Values estimated by a neural network for possibly hypothetical materials (not calculations).

According to ML-DFT-r2SCAN, a neutral Zr vacancy in ZrGe4O8 in P21/c has a change in total supercell magnetisation on introducing a vacancy of 0.849 μB.
According to ML-r²SCAN+rVV10, a neutral O vacancy (V_O) in Y2Al2GeB2O11 in P63/mmc, no. 194 has a change in total supercell magnetisation on introducing a vacancy of 0.002 μB.
At the ML-DFT-r2SCAN level, a neutral Mn vacancy (V_Mn) in Mn5N6 in Cmcm, no. 63 shows a change in total supercell magnetisation on introducing a vacancy of 3.090 μB.
At the ML-DFT-r2SCAN level, a neutral N vacancy (V_N) in Mn4TiSi3N8 in P1, no. 1 shows a change in total supercell magnetisation on introducing a vacancy of 0.131 μB.
According to ML-DFT-r2SCAN, a neutral S vacancy (V_S) in Mg3HgS4 in P-43m, no. 215 has a change in total supercell magnetisation on introducing a vacancy of 0.002 μB.
At the ML-DFT-r2SCAN level, a neutral O vacancy (V_O) in Fe7Ti4O16 in P21/c, no. 14 shows a change in total supercell magnetisation on introducing a vacancy of -0.007 μB.
According to ML-r²SCAN+rVV10, a neutral P vacancy (V_P) in Y15Sc5As16P4 in I-4, no. 82 has a change in total supercell magnetisation on introducing a vacancy of 0.007 μB.
According to ML-DFT-r2SCAN, a neutral Zn vacancy (V_Zn) in Lu15W19Zn14 in R3m, no. 160 has a change in total supercell magnetisation on introducing a vacancy of 0.003 μB.
At the ML-r²SCAN+rVV10 level, a neutral O vacancy (V_O) in Mg6Bi2O9 in P-31m, no. 162 shows a change in total supercell magnetisation on introducing a vacancy of -0.001 μB.
According to ML-DFT-r2SCAN, a neutral Al vacancy (V_Al) in Zn4Ga2Al in R-3m, no. 166 has a change in total supercell magnetisation on introducing a vacancy of 0.004 μB.
According to ML-r²SCAN+rVV10, a neutral Mn vacancy in Mn4TiTe4 in I-42m has a change in total supercell magnetisation on introducing a vacancy of 3.353 μB.
At the ML-DFT-r2SCAN level, a neutral Se vacancy (V_Se) in Sr2FeCdP2Se in R3m, no. 160 shows a change in total supercell magnetisation on introducing a vacancy of 0.008 μB.
According to ML-DFT-r2SCAN, a neutral Ag vacancy (V_Ag) in Ag2CdSiTe2S2 in Fmm2, no. 42 has a change in total supercell magnetisation on introducing a vacancy of -0.001 μB.
At the ML-DFT-r2SCAN level, a neutral O vacancy (V_O) in Na2FeAlO4 in P2/m, no. 10 shows a change in total supercell magnetisation on introducing a vacancy of 0.004 μB.
At the ML-DFT-r2SCAN level, a neutral O vacancy (V_O) in Am4OBr6 in P63mc, no. 186 shows a change in total supercell magnetisation on introducing a vacancy of 0.261 μB.
According to ML-DFT-r2SCAN, a neutral N vacancy (V_N) in CoAl26N27 in F-43m, no. 216 has a change in total supercell magnetisation on introducing a vacancy of 0.395 μB.
At the ML-DFT-r2SCAN level, a neutral Ti vacancy (V_Ti) in Mg2AgTi3 in Cmcm, no. 63 shows a change in total supercell magnetisation on introducing a vacancy of 1.441 μB.
According to ML-DFT-r2SCAN, a neutral Si vacancy (V_Si) in Ti2SiSb in Fm-3m, no. 225 has a change in total supercell magnetisation on introducing a vacancy of -0.001 μB.
According to ML-r²SCAN+rVV10, a neutral Se vacancy (V_Se) in HfTl4Sn4Ge3Se12 in P-1, no. 2 has a change in total supercell magnetisation on introducing a vacancy of 0.001 μB.
According to ML-DFT-r2SCAN, a neutral Te vacancy in AlGaTe3 in P-31m has a change in total supercell magnetisation on introducing a vacancy of -0.001 μB.
At the ML-DFT-r2SCAN level, a neutral Sn vacancy (V_Sn) in Y5SnN4 in P63/mmc, no. 194 shows a change in total supercell magnetisation on introducing a vacancy of 0.004 μB.
According to ML-DFT-r2SCAN, a neutral N vacancy (V_N) in Nb4N5 in I4/m, no. 87 has a change in total supercell magnetisation on introducing a vacancy of 0.000 μB.
At the ML-r²SCAN+rVV10 level, a neutral Te vacancy (V_Te) in dialuminum tritelluride in Cc, no. 9 shows a change in total supercell magnetisation on introducing a vacancy of 0.001 μB.
According to ML-DFT-r2SCAN, a neutral N vacancy (V_N) in Sc8Mo4N3 in C2/m, no. 12 has a change in total supercell magnetisation on introducing a vacancy of 0.005 μB.
According to ML-r²SCAN+rVV10, a neutral Sc vacancy (V_Sc) in Eu4Cu7Sc6 in C2221, no. 20 has a change in total supercell magnetisation on introducing a vacancy of 0.218 μB.
At the ML-DFT-r2SCAN level, a neutral O vacancy (V_O) in Pm6TlO5 in C2/m, no. 12 (remark: 4f moments left out) shows a change in total supercell magnetisation on introducing a vacancy of 0.000 μB.
According to ML-DFT-r2SCAN, a neutral As vacancy in CuSr14CoTh16As32 in I4 has a change in total supercell magnetisation on introducing a vacancy of 0.039 μB.
At the ML-DFT-r2SCAN level, a neutral O vacancy (V_O) in Tl12Tc12O41 in I-4m2, no. 119 shows a change in total supercell magnetisation on introducing a vacancy of 0.025 μB.
According to ML-r²SCAN+U, a neutral O vacancy (V_O) in Sr2ZnNiO5 in P-62m, no. 189 has a change in total supercell magnetisation on introducing a vacancy of -0.006 μB.
According to ML-DFT-r2SCAN, a neutral N vacancy (V_N) in Mo3N2 in R-3c, no. 167 has a change in total supercell magnetisation on introducing a vacancy of -0.001 μB.
According to ML-DFT-r2SCAN, a neutral O vacancy in GeRuSiO6 in P-421m has a change in total supercell magnetisation on introducing a vacancy of 0.025 μB.
According to ML-DFT-r2SCAN, a neutral Sc vacancy (V_Sc) in ScAlGaRh8 in P-3, no. 147 has a change in total supercell magnetisation on introducing a vacancy of 0.009 μB.